Surrogate-model predictions for possibly hypothetical materials (not simulated directly):

- ScNiRu2C (space group P4/mmm), (421) surface: ML-r2SCAN surface energy per unit area 2.37 J/m^2
- Nb₄AlC₃ MAX phase(101̄1) surface: ML-PBEsol surface energy per unit area 2.55 J/m^2